Machine-learning estimates, not calculations

[ML-HSE06] molybdenite (molybdenum disulfide) (space group P63/mmc, no. 194), Cl dopant on a S site adjacent to a vanadium interstitial (remark: shallow levels aren't counted): (+1/0) thermodynamic transition level below the conduction band edge = 0.48 eV
[ML-predicted HSE06] β-silicon nitride, O–S defect pair (ON–SN) (remark: shallow levels aren't counted): (+2/0) thermodynamic transition level below the conduction band edge = 2.72 eV
[ML-HSE06] Si2N2O (space group Cmc21), Y on Si's site next to interstitial H (remark: shallow levels aren't counted): (0/−2) thermodynamic transition level below the conduction band edge = 1.74 eV
[estimated HSE06] diamond cubic Si (space group Fd-3m), Bi on Si's site next to interstitial Li (remark: shallow levels aren't counted): (+2/+1) thermodynamic transition level below the conduction band edge = 0.36 eV
[estimated HSE06] β-gallium oxide (space group C2/m, no. 12), Cl–Cu defect pair (Cl_{O}–Cu_{i}) (remark: shallow levels aren't counted): (+2/0) thermodynamic transition level below the conduction band edge = 0.5 eV
[estimated HSE06] 4H-silicon carbide, Be–N defect pair (Be_{Si}–N_{i}) (remark: shallow levels aren't counted): (+2/+1) thermodynamic transition level below the conduction band edge = 3.01 eV
[ML-predicted HSE06] 2H-tungsten diselenide, C–O defect pair (C_{W}–O_{i}) (remark: shallow levels aren't counted): (−1/−2) thermodynamic transition level below the conduction band edge = 0.37 eV
[estimated HSE06] monoclinic HfZrO4 (HZO) (space group Pc, no. 7), Mn–P defect pair (MnZr–PHf), ordered alloy structure (remark: shallow levels aren't counted): (−1/−2) thermodynamic transition level below the conduction band edge = 1.11 eV
[ML-estimated HSE06] zinc-blende aluminum arsenide, Be–Co defect pair (Be_{i}–Co_{i}) (remark: shallow levels aren't counted): (+1/0) thermodynamic transition level below the conduction band edge = 0.12 eV
[ML-predicted HSE06] zircon-type ZrSiO4, Al–B defect pair (AlSi–BSi) (remark: shallow levels aren't counted): (−1/−2) thermodynamic transition level below the conduction band edge = 4.83 eV
[ML-HSE06] wurtzite AlN (space group P63mc), Ge on Al's site next to P on N's site (remark: shallow levels aren't counted): (+2/+1) thermodynamic transition level below the conduction band edge = 5.41 eV
[estimated HSE06] monoclinic InGaZnO4 (IGZO) (space group P2/m, no. 10), Hf–Nb defect pair (HfZn–NbGa), ordered alloy structure (remark: shallow levels aren't counted): (+4/+2) thermodynamic transition level below the conduction band edge = 0.14 eV
[ML-predicted HSE06] zircon-type hafnium silicate, La–vacancy defect pair (LaHf–VO) (remark: shallow levels aren't counted): (−1/−2) thermodynamic transition level below the conduction band edge = 0.58 eV
[ML-estimated HSE06] rutile (titanium dioxide), Hf–In defect pair (HfTi–InTi) (remark: shallow levels aren't counted): (+1/0) thermodynamic transition level below the conduction band edge = 3.08 eV
[ML-estimated HSE06] baddeleyite (zirconia), In–La defect pair (InZr–LaZr) (remark: shallow levels aren't counted): (0/−2) thermodynamic transition level below the conduction band edge = 3.9 eV
[estimated HSE06] θ-alumina, B–Ni defect pair (BAl–NiAl) (remark: shallow levels aren't counted): (−1/−2) thermodynamic transition level below the conduction band edge = 0.72 eV
[ML-predicted HSE06] orthorhombic HfO2 (hafnium oxide) (space group Pca21, no. 29), W–Zr defect pair (WHf–ZrHf) (remark: shallow levels aren't counted): (−3/−4) thermodynamic transition level below the conduction band edge = 0.68 eV
[ML-estimated HSE06] alpha-quartz silica, vacancy–K defect pair (V_{O}–K_{i}) (remark: shallow levels aren't counted): (+3/+1) thermodynamic transition level below the conduction band edge = 5.99 eV
[estimated HSE06] zinc-blende gallium arsenide (space group F-43m, no. 216), Mo–vacancy defect pair (MoGa–VGa) (remark: shallow levels aren't counted): (0/−1) thermodynamic transition level below the conduction band edge = 1.1 eV
[estimated HSE06] wurtzite zinc oxide, Si–Cr defect pair (Si_{Zn}–Cr_{i}) (remark: shallow levels aren't counted): (+2/+1) thermodynamic transition level below the conduction band edge = 0.09 eV
[estimated HSE06] hexagonal germanium dioxide, Be–H defect pair (Be_{i}–H_{i}) (remark: shallow levels aren't counted): (+3/+1) thermodynamic transition level below the conduction band edge = 2.77 eV
[ML-predicted HSE06] bixbyite yttrium oxide, vacancy–Mn defect pair (V_{Y}–Mn_{i}) (remark: shallow levels aren't counted): (−1/−2) thermodynamic transition level below the conduction band edge = 1.79 eV
[surrogate HSE06] cubic boron arsenide (space group F-43m, no. 216), Sr–Ta defect pair (SrB–TaB) (remark: shallow levels aren't counted): (0/−1) thermodynamic transition level below the conduction band edge = 0.21 eV
[ML-HSE06] sphalerite zinc selenide, As–Fe defect pair (As_{Zn}–Fe_{i}) (remark: shallow levels aren't counted): (0/−1) thermodynamic transition level below the conduction band edge = 0.4 eV
[ML-estimated HSE06] zinc-blende indium phosphide, As–vacancy defect pair (AsIn–VP) (remark: shallow levels aren't counted): (+3/+2) thermodynamic transition level below the conduction band edge = 1.27 eV
[ML-estimated HSE06] ceria (CeO2) (space group Fm-3m, no. 225), Ca–Si defect pair (CaCe–SiCe) (remark: shallow levels aren't counted): (+1/0) thermodynamic transition level below the conduction band edge = 2.72 eV
[estimated HSE06] periclase (magnesium oxide), Hf–Ti defect pair (HfMg–TiMg) (remark: shallow levels aren't counted): (+4/+3) thermodynamic transition level below the conduction band edge = 4.41 eV
[ML-predicted HSE06] cuprite cuprous oxide, Sn–Co defect pair (Sn_{Cu}–Co_{i}) (remark: shallow levels aren't counted): (+2/+1) thermodynamic transition level below the conduction band edge = 1.43 eV
[surrogate HSE06] diamond-cubic germanium, Ru–vacancy defect pair (RuGe–VGe) (remark: shallow levels aren't counted): (−1/−2) thermodynamic transition level below the conduction band edge = 0.3 eV
[ML-predicted HSE06] diamond (carbon), Au–P defect pair (AuC–PC) (remark: shallow levels aren't counted): (0/−1) thermodynamic transition level below the conduction band edge = 2.36 eV